Formula & Symmetry & System & Functional & Specific surface energy [J m-2] \\
\hline
Cr2Te & P-3m1 & (01-12) surface & ML-r2SCAN+rVV10 & 0.57 \\
(10$\bar{1}$) triclinic Sr$_2$InSe$_4$ surface & P$\bar{1}$, triclinic & - & ML-r2SCAN+rVV10 & 0.45 \\
(112) orthorhombic HoGePd$_{13}$Au$_3$S$_3$ surface & Pnma, orthorhombic & - & ML-RPBE & 0.81 \\
(131) orthorhombic RbSrInO$_3$ surface & Cmcm, orthorhombic & - & ML-r²SCAN & 0.68 \\
(20$\bar{1}$) monoclinic Ta$_{36}$InGe$_{17}$C$_{18}$ surface & Cm, monoclinic & - & ML-r²SCAN & 1.84 \\
(211) tetragonal Ti$_2$CuSi$_2$ surface & P4/mbm, tetragonal & - & ML-r²SCAN & 1.77 \\
Fe2ScGe & Fm-3m & (100) surface & ML-r²SCAN & 1.30 \\
GaBP2 & P-4m2 & (001) surface & ML-r2SCAN+rVV10 & 1.51 \\
MgAl7 & Fm-3m & (110) surface & ML-r²SCAN & 0.98 \\
monoclinic Zn$_2$(CH$_2$O$_2$N)(BO$_3$) & C2, monoclinic & (100) face & ML-r2SCAN+rVV10 & 0.62 \\
(0001) trigonal BiAs$_2$Te$_3$ surface & P$\bar{3}$m1, trigonal & - & ML-r²SCAN & 0.07 \\
(11$\bar{1}$) monoclinic TlNbO$_2$F$_2$ surface & Cc, monoclinic & - & ML-r2SCAN+rVV10 & 0.55 \\
(001) orthorhombic Er$_3$Zn$_4$Si$_4$ surface & Immm, orthorhombic & - & ML-r²SCAN & 1.22 \\
(010) monoclinic Ba$_2$CdO$_3$ surface & C2/c, monoclinic & - & ML-r²SCAN & 0.61 \\
(100) orthorhombic Hf$_6$FeCo$_2$Si$_6$ surface & Cmce, orthorhombic & - & ML-GGA-PBEsol & 2.29 \\
(10$\bar{1}$1) trigonal MgInSiN$_3$ surface & P$\bar{3}$, trigonal & - & ML-r²SCAN & 1.59 \\
(100) orthorhombic Ga$_2$SiSe$_4$ surface & I222, orthorhombic & - & ML-r2SCAN+rVV10 & 0.33 \\
Al28CrGa3O48 & I-42d & (316) surface & ML-r²SCAN & 1.90 \\
C18H10Cr2O6 & Cmc21 & (010) surface & ML-r2SCAN+rVV10 & 0.10 \\
(112) orthorhombic BaLa$_2$Se$_4$ surface & Cmce, orthorhombic & - & ML-r²SCAN & 0.51 \\
(101) monoclinic ordered V$_3$W$_{1.5}$Mo$_{0.5}$ surface & P2$_1$/m, monoclinic & - & ML-r2SCAN+rVV10 & 3.40 \\
(110) cubic MgTiAuZn surface & F$\bar{4}$3m, cubic & - & ML-r²SCAN & 1.29 \\
(21$\bar{3}$4) rhombohedral CrSi$_{12}$Pb$_6$ surface & R$\bar{3}$, rhombohedral & - & ML-r²SCAN & 0.50 \\
(20$\bar{2}$1) hexagonal Ta$_7$Mn$_7$Ni surface & P$\bar{6}$2m, hexagonal & - & ML-r²SCAN & 2.71 \\
(10$\bar{1}$1) hexagonal VFe$_2$ surface & P6$_3$/mmc, hexagonal & - & ML-r²SCAN & 2.64 \\
(110) tetragonal Sr$_2$ReO$_4$ surface & I4/m, tetragonal & - & ML-r²SCAN & 0.87 \\
(10$\bar{1}$2) trigonal Hf$_2$NbSi$_2$Pt$_{16}$W$_2$ surface & P$\bar{3}$m1, trigonal & - & ML-r²SCAN & 1.89 \\
CoC4 & Pmmm & (112) surface & ML-r²SCAN & 0.92 \\
GeSiTe3 & P-31m & (0001) surface & ML-r²SCAN & 0.06 \\
(110) orthorhombic Pt$_3$NaIn$_4$ surface & Cmce, orthorhombic & - & ML-r²SCAN & 0.84 \\
TiMnP & Pnma & (121) surface & ML-r2SCAN+rVV10 & 2.27 \\
sodium tin tribromide (21$\bar{3}$1) & R3c & - & ML-r2SCAN+rVV10 & 0.21 \\